| Crystal | Symmetry | Functional | Universal anisotropic index |
|---|---|---|---|
| Tb(OH)2Br | Pnma | ML-r2SCAN | 0.76 |
| Ag2ZnSnTe3S | Cm | ML-r2SCAN+rVV10 | 1.12 |
| SrMg4Ga2 | Cmmm | ML-r2SCAN | 0.62 |
| Mg4OF6 | P6_3mc | ML-r2SCAN | 0.111 |
| HfSi3Ir8OsRh | C2 | ML-r2SCAN | 0.241 |
| Zn3MoO6 | R-3 | ML-r2SCAN | 0.54 |
| Al3F11 | C2/m | ML-r2SCAN | 3.3 |
| K6Se7 | P21/m | ML-r2SCAN+rVV10 | 0.33 |
| Rb4CaU2MnTe8 | Fmm2 | ML-r2SCAN | 0.59 |
| Mg3Nb2Al18 | Fd-3m | ML-r2SCAN | 0.062 |
| MgZnIn8S14 | P2_1 | ML-r2SCAN+rVV10 | 0.73 |
| CaCo2In5 | P-1 | ML-r2SCAN | 0.58 |